According to ML-r²SCAN+rVV10, In10IrPd4S12 in Pbam has a plasma frequency ωp of 1.4 eV.
According to ML-r²SCAN+rVV10 with HSE06 band edges, I4/mmm Ba2ZnN2(110) on Pm-3m CsCl(100) has a valence band step from CsCl to Ba2ZnN2 of 4.2 eV.